A fitted model's guesses for known or invented materials (not calculations):

At the ML-GW (G0W0 from r²SCAN) level, CaYCuSe3 in Cmcm shows an estimated band gap of 2.02 eV.

According to ML-HSE, WSbI in P6_3mc has an estimated band gap of 1.16 eV.

At the ML-GW (G0W0 from HSE06) level, Sc4BiInO8 in Cmmm shows an estimated band gap of 2.56 eV.

According to ML-HSE, Ba3Sn6TeO12 in P2_1/c has an estimated band gap of 2.35 eV.

According to ML-HSE, RaTb2CaO5 in Pnma (remark: 4f levels left out) has an estimated band gap of 4.85 eV.

At the ML-HSE level, Rb3MgCo2F9 in P-3m1 shows an estimated band gap of 5.20 eV.

At the ML-HSE level, Te2GaN4 in Pnma shows an estimated band gap of 0.10 eV.

According to ML-HSE, LaOS2 in Cmcm has an estimated band gap of 0.11 eV.